# Approximate values from a learned model for materials that may not exist

Calculations on cubic CdSe(110) on an orthorhombic Pb3O4(100) substrate with ML-r2SCAN+rVV10 yield a shortest film–substrate distance of 2.23 angstrom.

Calculations on a neutral Si vacancy in ZrCr4Si2 (Pnnm) (Si-rich) with ML-DFT (r2SCAN) yield a change in total magnetization of 0.34 Bohr magnetons.

Calculations on monoclinic Na2Ca3B5O18Se2H2Cl (C2/c, no. 15) with ML-DFT (r2SCAN) yield a C33 of 111 GPa.

With ML-DFT (r2SCAN), we obtain for trigonal IrSrSiO6 (P312, no. 149) (at 300 K) a lattice thermal conductivity at a grain size of 100 nm of 4.8 W/(m·K).